ML-r²SCAN gives RhBF6 (P-1) a mean electron mass of 5.7 m_e.
ML-r²SCAN predicts that Na3Ca4(AsO4)3(TeO3) (P63) has a mean electron mass of 0.63 m_e.
ML-r²SCAN predicts that Sr2ZrTiO6 (P21/c) has a mean electron mass of 0.79 m_e.
ML-r2SCAN+rVV10 gives PtSb2S3Br2 (C2/m) a mean electron mass of 0.42 m_e.
ML-r²SCAN predicts that BaZnAsH (P63mc) has a mean electron mass of 0.235 m_e.
ML-r2SCAN+rVV10 predicts that Cs2RbBeCl5 (P1) has a mean electron mass of 0.43 m_e.
ML-r2SCAN+rVV10 predicts that Bi3InSn2Se8 (C2/m) has a mean electron mass of 0.226 m_e.
ML-r2SCAN+rVV10 gives C14H13NO (Pc) a mean electron mass of 5.2 m_e.
ML-r2SCAN+rVV10 predicts that C18H14F4Zr2O2 (P-1) has a mean electron mass of 6.3 m_e.
ML-r²SCAN gives Na3AgO2 (Ibam) a mean electron mass of 0.63 m_e.
ML-r2SCAN+rVV10 gives Li2In2Te3Se (P1) a mean electron mass of 0.30 m_e.
ML-r2SCAN+rVV10 gives C11H16ClI5O2 (Cc) a mean electron mass of 4.8 m_e.
ML-r2SCAN+U+rVV10 gives Rb3Fe2I9 (P-3m1) a mean electron mass of 1.90 m_e.
ML-r²SCAN predicts that Sr16Sb4RhO29 (P-1) has a mean electron mass of 19.9 m_e.
ML-r²SCAN gives AgMgAlS3 (Cm) a mean electron mass of 0.28 m_e.
ML-r2SCAN+rVV10 predicts that Na2Cr2SnN2O13 (P21) has a mean electron mass of 21.7 m_e.
ML-r2SCAN+rVV10 predicts that C10H8Cl2Cu2P2 (P-1) has a mean electron mass of 3.7 m_e.
ML-r2SCAN+U predicts that SrCa3Mn7PbO16 (P1) has a mean electron mass of 1.12 m_e.
ML-r2SCAN+rVV10 predicts that AgTaS(SeS3)2 (Cmcm) has a mean electron mass of 1.05 m_e.
ML-r²SCAN predicts that K2B4N5H (Pnma) has a mean electron mass of 0.74 m_e.
ML-r2SCAN+rVV10 gives Na2AgAsS4 (I-4) a mean electron mass of 1.01 m_e.
ML-r2SCAN+rVV10 predicts that La4AgAsPd2S12 (P21) has a mean electron mass of 1.45 m_e.
ML-r2SCAN+rVV10 predicts that CsHfReN4 (P212121) has a mean electron mass of 1.80 m_e.
ML-r²SCAN gives Ag2RhF5 (Cmcm) a mean electron mass of 0.90 m_e.